To the reader: each result here is what a machine-learned model estimates the named functional would give, not a calculation or measurement. Some random noise has been added.

The value we adopt for the surrogate HSE06 hybrid DFT cluster binding energy (isolated neutral vacancy and dopants minus the neutral cluster) of the dopant-decorated vacancy NAlV in diamond-cubic Ge (Fd-3m, #227) is about 2.7 eV.
The surrogate HSE06 hybrid DFT result for the binding energy (positive if they attract) (between neutral defects) of Ru on Si's site next to Y on Si's site in diamond cubic Si (Fd-3m) is 2.0 eV.
Result for a vacancy whose nearest neighbours include one P in diamond cubic Si (Fd-3m) after capturing a single oxygen interstitial (remark: all defects neutral), surrogate HSE06 hybrid DFT level, interstitial-to-cluster binding energy: 2.5 eV.
The surrogate HSE06 hybrid DFT value of the association energy (neutral pair from neutral constituents, isolated defects minus complex) for the Alᵢ–Taᵢ pair in Ge (germanium) is about 1.47 eV.
The surrogate HSE06 hybrid DFT result for the pair binding energy (neutral pair from neutral constituents, positive if bound) of the O_i-Ag_i associate in diamond-cubic germanium (#227) is 1.0 eV.
In this work, the binding energy E_b for neutral pair from neutral constituents (positive means attraction) for a Pd–La defect pair (Pd_i–La_Ge) in Ge at the surrogate HSE06 hybrid DFT level is about 2.39 eV.
Method: surrogate HSE06 hybrid DFT; property: binding energy (positive if they attract) (between neutral defects); structure: the C_{Si}–F_{i} center in zinc-blende Si0.5Ge0.5 (ordered alloy); value: 0.5 eV.
For the Te2BeV complex in diamond cubic Si (Fd-3m), surrogate HSE06 hybrid DFT gives the total complex binding energy (summed formation energies of the neutral constituents minus that of the neutral cluster) as 7.2 eV.
When an interstitial fluorine atom added to a single C3V defect in diamond-cubic Ge (Fd-3m) is treated with surrogate HSE06 hybrid DFT, the interstitial trapping energy (energy before capture minus energy after, neutral charge states throughout) is about 2.39 eV.
According to surrogate HSE06 hybrid DFT, the incremental binding energy (separate cluster and interstitial minus the combined complex, all neutral) for diamond cubic elemental silicon (No. 227) containing the Pd_i defect attached to a single SnV defect equals 3.2 eV.
Within the surrogate HSE06 hybrid DFT approximation, the binding energy (positive if they attract) (between neutral defects) for Y on Si's site next to interstitial F in diamond cubic Si (Fd-3m) takes the value 2.1 eV.
The table lists the surrogate HSE06 hybrid DFT total association energy (energy released when the vacancy and all dopants come together, all species neutral) for a cluster of three C and one Mg substituted next to a vacancy in diamond-cubic germanium as 2.7 eV.
Surrogate HSE06 hybrid DFT predicts the total binding energy (fully separated minus clustered, neutral charge states throughout) for a complex of one vacancy and one B and three Ga on adjoining lattice sites in diamond cubic Si to be 4.4 eV.
We consider a dopant-vacancy complex of composition Zn2AlV in α-germanium (remark: all defects neutral), for which the surrogate HSE06 hybrid DFT overall binding energy is 2.2 eV.
Note on diamond cubic Si (Fd3̄m, No. 227) containing a single sulfur interstitial attached to the TeV cluster: attachment energy (one extra neutral interstitial joining a neutral cluster, positive if bound) with surrogate HSE06 hybrid DFT is about 4.87 eV.
The surrogate HSE06 hybrid DFT result for the binding energy of the complex (> 0 is attractive) for neutral pair from neutral constituents of Mn at an interstitial site paired with a substitutional Cd atom in Si (silicon) is 1.9 eV.
Question: For Zn_Ge-La_Ge in diamond-cubic Ge (Fd-3m, No. 227), what is the binding energy (positive if they attract) (between neutral defects) in surrogate HSE06 hybrid DFT? Answer: 1.1 eV.
With the surrogate HSE06 hybrid DFT functional, the binding energy (positive if they attract) (between neutral defects) for Al on Si's site next to interstitial Nb in diamond cubic Si (Fd-3m) works out to 1.7 eV.
